Surrogate-model predictions

surrogate HSE06 gives substitutional Li on the Ga sublattice paired with Te replacing a N atom in wurtzite GaN (space group P63mc) a pair binding energy (Li_Ga(0) + Te_N(+2) → Li_Ga–Te_N(+2)) of 3.69 eV.
surrogate HSE06 gives a F interstitial beside a N_O substitution in HfO2 (space group Pca21) a charge-neutral pair binding energy of 1.65 eV.
estimated HSE06 gives a Na_La substitution next to a Co atom at an interstitial site in A-La2O3 a binding energy of the 0 complex of 1.19 eV.
estimated HSE06 gives one Ag atom in place of a host Al atom as a nearest neighbour of the Ga_O substitutional defect in θ-Al2O3 a neutral complex dissociation energy of 5.44 eV.
estimated HSE06 gives Al substituting for Sn as a nearest neighbour of the B-on-Sn substitution in rutile SnO2 (space group P42/mnm) a binding energy of the -1 complex of 0.44 eV.
ML-HSE06 predicts that a nearest-neighbor pair of a Mn atom at an interstitial site and a Fe_i interstitial in silicon has a binding energy (positive if they attract) (Fermi level at mid-gap) of 0.46 eV.
ML-HSE06 gives Sn substituting for In paired with Sc at a site normally held by Zn at nearest-neighbour distance in InGaZnO4 (space group P2/m) (an ordered alloy) a binding energy for E_F pinned at mid-gap of -0.27 eV.
ML-predicted HSE06 gives a complex of P occupying one In site and the Te_O substitutional defect at nearest-neighbour separation in bixbyite In2O3 an equilibrium binding energy at mid-gap of 1.02 eV.